## trigonal BaPbAl4O8 (space group No. 156)
ML-HSE06, on the structure from r2SCAN results
electronic contribution to the dielectric constant: 3.1

## monoclinic Pb2SiO(SeO3)2ClF (space group No. 4)
ML-r²SCAN results
electronic contribution to the dielectric constant: 3.7

## AuS (space group C2/m)
ML-r²SCAN results
clamped-ion permittivity ε_∞ computed with the r2SCAN functional: 11

## orthorhombic CsHoZnCl6 (space group No. 74)
ML-PBE0 results
electronic contribution to the dielectric constant: 2.7